# Predictions of a model fitted to DFT for known or invented materials (not first-principles results)

[ML-r²SCAN] orthorhombic Ag1 Cs4 Li1 O8 V2 [P21212, No. 18]: high-frequency dielectric constant ε∞ = 3.1